Task: estimate the ML-r2SCAN meta-GGA result for rhombohedral Ca4 S12 Tc3 Zr1 (R-3m).
Answer: average electron effective mass 2.04 m0

Q: What does ML-r²SCAN+U give for orthorhombic Ce1 Na1 O7 P2 (Pnma)?
A: The average electron effective mass is 48 m0.

Q: What does ML-r²SCAN+U give for KYCu5PdO8 (P4/mmm)?
A: The average electron effective mass is 1.60 m0.

Q: What does ML-r²SCAN+rVV10 give for C18H34B2FeN2 (P-1)?
A: The average electron effective mass is 11.0 m0.

Task: estimate the ML-r2SCAN meta-GGA result for triclinic N8 O8 Ra3 Si8 Sr1 (P1).
Answer: average electron effective mass 0.50 m0

Task: estimate the ML-r²SCAN+rVV10 result for trigonal Br2 F1 P3 Sr6 (P-3m1).
Answer: average electron effective mass 0.46 m0

Q: What does ML-r²SCAN+rVV10 give for triclinic F2 O6 P2 Pt1 (P-1)?
A: The average electron effective mass is 4.3 m0.

Q: What does ML-r²SCAN+rVV10 give for C7H11KO9S (P-1)?
A: The average electron effective mass is 8.2 m0.

Q: What does ML-r²SCAN+rVV10 give for tetragonal Sn1 Sr3 Te4 (P4/mmm)?
A: The average electron effective mass is 0.167 m0.

Task: estimate the ML-r²SCAN+rVV10 result for triclinic Ac1 K1 Pd1 Se1 Te1 (P1).
Answer: average electron effective mass 0.48 m0

Task: estimate the ML-r2SCAN meta-GGA result for PdThF6 (P-31c).
Answer: average electron effective mass 37 m0

Q: What does ML-r²SCAN+U give for trigonal H2 Ni4 O5 (P-3m1)?
A: The average electron effective mass is 0.64 m0.